# Output of a DFT surrogate (not calculations)

amorphous La55As21Se24 / ML-r2SCAN+rVV10 (remark: a learned potential made the glass) / density: 6.09 g/cm³
Co(0001) on TiSi-ended Ti5Si3(0001) (Mn5Si3 structure) / ML-r2SCAN+rVV10 (remark: this method failed a lab check) / work of separation: 3.90 J/m²
Ge(110)/TaRh3 interface / ML-r²SCAN / interface energy: 0.45 J/m²
Cd3Te2Se(010) slab (Imm2, orthorhombic) / ML-r2SCAN+rVV10 / ionization energy: 5.66 eV
melt-quenched amorphous 57In2O3-43Ta2O5 (mol%) / ML-r²SCAN (remark: a learned potential made the glass) / static dielectric constant: 17.8
Hg0.25Mg0.75S/Al0.6875Ga0.3125As heterostructure (substrate: GaAs(001)) / ML-HSE06 + spin-orbit coupling (remark: this method failed a lab check) / hole barrier from the first layer into the second: -1.51 eV
CuS2Cl (P21/c) / ML-r2SCAN+rVV10 / formation energy: -0.35 eV/atom
melt-quenched amorphous Ge32Si10Te50Se8 / an ML model of a learned potential / density: 4.89 g/cm³
film of FeSn(0001) on HfSe3(001) / ML-r2SCAN+rVV10 (remark: this method failed a lab check) / work of separation: 1.16 J/m²
Co3IrTe8 (cobalt iridium telluride) (C2/m, monoclinic) / ML-r2SCAN+rVV10 / formation energy: -0.20 eV/atom
GaAs0.875Sb0.125/Hg0.125Zn0.875Se on ZnS0.5Te0.5(001) / ML-HSE06 + spin-orbit coupling (remark: this method failed a lab check) / electron barrier from the first layer into the second: 0.00 eV
LiAl4Co2B2O12 (Cm), at 300 K / ML-r²SCAN / isotopically pure lattice thermal conductivity: 14.8 W/(m K)